(Ca,Ga)Ox-inserted amorphous SiO2/HfO2 (inserted cations: 75% Ca, 25% Ga) by ML-r2SCAN meta-GGA (remark: a learned potential made the glass; this method failed a lab check; the HfO2 is largely crystalline) → threshold shift -0.66 V
Sr4Pt3Pb3F26 [R-3] by ML-r2SCAN meta-GGA → hole mass 17 m_e
scandium oxide (110)/tin dioxide (100) stack by ML-r2SCAN+rVV10 with HSE06 band edges → valence offset (film less substrate) 0.6 eV
amorphous As32Sb43S20Se5 by ML-r2SCAN+rVV10 (remark: a learned potential made the glass) → formation energy 0.0 eV/atom